MoOS (P-6m2), substitutional rhenium impurity at the molybdenum site by ML-r2SCAN+rVV10 with HSE06 band edges (remark: further charges may be stable) -> (+/0) thermodynamic transition level above the valence band edge 1.05 eV
Nb3Ir deposited on a-HfO2, with 2 O/nm² at the interface by ML-r2SCAN (remark: a learned potential made the glass) -> W_sep (unrelaxed) 3.47 J m-2
SiO2/HfO2 (amorphous, oxide dipole layer with Tm/Y = 50/50) by ML-r2SCAN (remark: a learned potential made the glass; this method failed a lab check; the HfO2 is largely crystalline) -> shift in threshold voltage -0.318 V
Sc2TeSe2 (R-3m) by ML-r2SCANh (remark: without LO-TO splitting) -> top zone-centre optical mode 289 cm⁻¹
Mg3TeS2 (Cmc2_1) by ML-r2SCAN -> electronic dielectric permittivity εel (r2SCAN meta-GGA) 4.26
AlAcO3 (Pnma), (121) surface plane by ML-r2SCAN -> ionization potential 6.25 eV
La3AsSe3 (P1) by ML-r2SCAN -> shear modulus G 30.3 GPa
GaCl3 (Cmcm) by ML-r2SCAN -> shear modulus G 7.4 GPa
CoNi2O3 (Cmce) by ML-r2SCAN+U -> shear modulus G 91 GPa
amorphous GaSmO3 on GaN by ML-r2SCAN with hybrid band edges (remark: a learned potential made the glass; this method failed a lab check; 4f levels left out) -> Ec(GaSmO3) - Ec(GaN) 1.03 eV
CsHS3 (P2_1) by ML-r2SCAN+rVV10 -> shear modulus G 6.6 GPa
Sb15As3P2Se30 (P2_1/m), 300 K by ML-r2SCAN+rVV10 -> phonon thermal conductivity of the isotopically pure crystal 0.54 W/(m·K)
Ru3MnZr4 (P4/mmm), (110) surface plane by ML-r2SCAN -> γ_surf 2.12 J m-2
SnIn (P6_3/mmc), migration of the indium interstitial, path: the easiest by ML-r2SCAN on a learned potential's paths -> activation energy for migration 0.16 eV
Rh3Cu8Hf2Li3Se14 (Cm) by ML-r2SCAN -> formation energy -0.67 eV atom⁻¹
Al2SrSb2O7 (R32), substitutional tin impurity at the antimony site by ML-r2SCAN with HSE06 band edges (remark: further charges may be stable) -> acceptor ionization energy (0/-) 1.95 eV